Machine-learning estimates, not calculations

With estimated r2SCAN+rVV10, we obtain for Ta2Se3(10-1) (P21/m) with a Co2FeAl(110) (Fm-3m) overlayer a work of separation W_sep of 1.4 J m-2.
With estimated r2SCAN+rVV10, we obtain for antimony triiodide (10-11) (R-3) with a MgAg(100) (Pm-3m) overlayer (remark: this method failed a lab check: work of separation) a work of separation W_sep of 1.4 J m-2.
Calculations on Im-3m Li(100) on Fm-3m Au(110) with estimated r2SCAN+rVV10 yield a work of separation W_sep of 2.9 J m-2.
Calculations on lanthanum oxychloride (001) (P4/nmm) with a cadmium sulfide (110) (F-43m) overlayer with estimated r2SCAN+rVV10 yield a work of separation W_sep of 0.4 J m-2.
With estimated r2SCAN+rVV10, we obtain for molybdenum ditelluride (0001) (P63/mmc) with a strontium metavanadate (001) (Pnma) overlayer a work of separation W_sep of 0.3 J m-2.
With estimated r2SCAN+rVV10, we obtain for C2/m TaTe2(20-1) on Fm-3m Cs2ZrCl6(111) (remark: this method failed a lab check: work of separation) a work of separation W_sep of 0.3 J m-2.
With estimated r2SCAN+rVV10, we obtain for ScAuSn(110) (F-43m) with a Zr5Te4(110) (I4/m) overlayer (remark: this method failed a lab check: work of separation) a work of separation W_sep of 1.3 J m-2.
With estimated r2SCAN+rVV10, we obtain for molybdenum disilicide (110) (I4/mmm) with a NbRh3(111) (Pm-3m) overlayer a work of separation W_sep of 4.9 J m-2.
Calculations on copper aluminum disulfide (101) (I-42d) with a Sc5Ge3(10-10) (P63/mcm) overlayer with estimated r2SCAN+rVV10 (remark: this method failed a lab check: work of separation) yield a work of separation W_sep of 1.9 J m-2.
Calculations on a nickel monoaluminide (110)/YB-terminated yttrium diboride (11−21) stack with estimated r2SCAN+rVV10 (remark: this method has passed no lab check, and failed one on pairs that react) yield a work of separation W_sep of 2.8 J m-2.
Calculations on iron platinum (101) (P4/mmm) with a pentatungsten trisilicide (101) (I4/mcm) overlayer with estimated r2SCAN+rVV10 yield a work of separation W_sep of 4.2 J m-2.
With estimated r2SCAN+rVV10, we obtain for hafnium(10-11) (P63/mmc) with a zirconium trialuminide (001) (I4/mmm) overlayer a work of separation W_sep of 3.8 J m-2.
With estimated r2SCAN+rVV10, we obtain for Pd3Te2(010) (Cmcm) with a Cr5B3(001) (I4/mcm) overlayer a work of separation W_sep of 3.9 J m-2.
Calculations on F-43m YNiBi(100) on P4/nmm SrHCl(001) with estimated r2SCAN+rVV10 yield a work of separation W_sep of 0.4 J m-2.
Calculations on diyttrium carbide (0001) (R-3m) with a tantalum ditelluride (20-1) (C2/m) overlayer with estimated r2SCAN+rVV10 yield a work of separation W_sep of 2.4 J m-2.
Calculations on a vanadium(110)/B-terminated rhenium diboride (0001) stack with estimated r2SCAN+rVV10 (remark: this method has passed no lab check, and failed one on pairs that react) yield a work of separation W_sep of 5.4 J m-2.
Calculations on lanthanum fluoride selenide (10-10) (P63/mmc) with a platinum(110) (Fm-3m) overlayer with estimated r2SCAN+rVV10 (remark: this method failed a lab check: work of separation) yield a work of separation W_sep of 1 J m-2.
With estimated r2SCAN+rVV10, we obtain for lead titanate (100) (P4mm) with a TaNi3(001) (Pmmn) overlayer (remark: this method failed a lab check: work of separation) a work of separation W_sep of 1.9 J m-2.
With estimated r2SCAN+rVV10, we obtain for potassium sulfide (111) (Fm-3m) with an YNiSb(100) (F-43m) overlayer a work of separation W_sep of 0.7 J m-2.
With estimated r2SCAN+rVV10, we obtain for zinc telluride (110) (F-43m) with a ruthenium diantimonide (010) (Pnnm) overlayer a work of separation W_sep of 1 J m-2.
Calculations on calcium titanate (100) (Pnma) with a Nb3Pt(110) (Pm-3n) overlayer with estimated r2SCAN+rVV10 (remark: this method failed a lab check: work of separation) yield a work of separation W_sep of 2.7 J m-2.
With estimated r2SCAN+rVV10, we obtain for aluminum arsenide (110) (F-43m) with a rubidium sulfide (110) (Fm-3m) overlayer a work of separation W_sep of 0.9 J m-2.
With estimated r2SCAN+rVV10, we obtain for a gold(111)/zirconium carbide (110) stack (remark: this method has passed no lab check, and failed one on pairs that react) a work of separation W_sep of 3 J m-2.
With estimated r2SCAN+rVV10, we obtain for VRh3(111) (Pm-3m) with an YGe3(010) (Cmcm) overlayer a work of separation W_sep of 4.1 J m-2.
Calculations on a calcium(111)/magnesium oxide (001) stack with estimated r2SCAN+rVV10 (remark: this method failed a lab check: a work of adhesion's change between two substrates) yield a work of separation W_sep of 0.3 J m-2.
With estimated r2SCAN+rVV10, we obtain for ScRh3(111) (Pm-3m) with a Pd7Se2(100) (P21/c) overlayer a work of separation W_sep of 3.2 J m-2.
With estimated r2SCAN+rVV10, we obtain for zinc sulfide (111)B (F-43m) with a bismuth(0001) (R-3m) overlayer (remark: this method failed a lab check: work of separation) a work of separation W_sep of 0.5 J m-2.
Calculations on lead selenide (110) (Fm-3m) with a Hf3Ge2(100) (P4/mbm) overlayer with estimated r2SCAN+rVV10 (remark: this method failed a lab check: work of separation) yield a work of separation W_sep of 2 J m-2.
Calculations on tantalum disilicide (10-10) (P6422) with a nickel diantimonide (010) (Pnnm) overlayer with estimated r2SCAN+rVV10 yield a work of separation W_sep of 2.3 J m-2.
With estimated r2SCAN+rVV10, we obtain for CZTS(001) (I-4) with a strontium oxide (100) (Fm-3m) overlayer a work of separation W_sep of 1.2 J m-2.
With estimated r2SCAN+rVV10, we obtain for TbZn(111) (Pm-3m) with a copper(111) (Fm-3m) overlayer a work of separation W_sep of 2.7 J m-2.
With estimated r2SCAN+rVV10, we obtain for PtIn2(111) (Fm-3m) with a PtSn(10-11) (P63/mmc) overlayer a work of separation W_sep of 2.1 J m-2.